Rough figures, taken from calculations and perturbed at random

| Crystal | Space group | Case | Theory | Remark | Result |
|---|---|---|---|---|---|
| monoclinic HfO2 | P21/c | La on Hf's site next to Ta on Hf's site | approximate HSE06 | - | E_bind (neutral pair from neutral constituents, isolated defects minus complex) 4.59 eV |
| HfZrO4 | No. 7 | gallium dopant on a hafnium site paired with a tungsten dopant on a hafnium site, alloy in an ordered configuration | approximate HSE06 | a level of Ga_Hf–W_Hf may be missing | E_bind ((Ga(Hf)–W(Hf))⁰ formed from Ga(Hf)⁻ + W(Hf)⁺, isolated defects minus complex) 0.54 eV |
| 4H-SiC | P63mc | S on C's site next to interstitial H | approximate HSE06 | - | E_bind (Fermi energy at mid-gap, isolated defects minus complex) 1.22 eV |